Learned estimates of DFT results for possibly hypothetical materials (not calculations):

[ML-r²SCAN] Ba2Mg3Zn6 (Cmmm, no. 65): E_form = -0.1 eV/atom
[ML-r²SCAN] ordered ZnTe0.25Se0.625S0.125 (P3m1, no. 156): E_form = -0.8 eV/atom